calcium metasilicate (CaSiO3) [C2/c], Br(O), under the most favorable growth conditions for the defect by ML-r2SCAN with HSE06 band edges (remark: further charges may be stable) => defect formation energy with EF halfway between the VBM and CBM 1.8 eV
a-Ni48Zr42N10 by ML-r²SCAN (remark: a learned potential made the glass) => ΔEf -0.5 eV atom⁻¹
Sn3BiSbSe2 [C2/m] by ML-r²SCAN => plasma energy ħω_p 4.3 eV
Ge–a-Ga0.6La0.4O1.5 interface by ML-r2SCAN with hybrid band edges (remark: a learned potential made the glass; this method failed a lab check) => electron injection barrier 1.8 eV
Ti5Ni3C [P6_3/mcm] by ML-r²SCAN => average linear thermal expansion coefficient at 300 K 9 ppm/K
Ba2PdFe2F14 [C2/c] by ML-r2SCAN+U => heat of formation -2.9 eV atom⁻¹
Al7SiAu7Se17 [I-42m] by ML-r2SCAN+rVV10 => predicted band gap 0.4 eV
amorphous Al42As34Mg24 oxide by ML-r²SCAN (remark: a learned potential made the glass) => predicted electronic band gap taking tail states into account 3.6 eV
BaSrV2O6 [Cmc2_1] by ML-r2SCAN+U => hole effective mass 4 m_0
BaZr2O6 [Fddd], (012) surface plane, from the bulk band edges by ML-r²SCAN => IP 5.9 eV
Ca3FeO6 [Pm], Ca and Fe on each other's sites, charge: 0 by ML-r²SCAN => energy required to interchange two atoms on nearby lattice sites 2.5 eV
TlSrVS4 [Pmn2_1] by ML-r2SCAN and r2SCAN+rVV10 => static dielectric constant ε0 15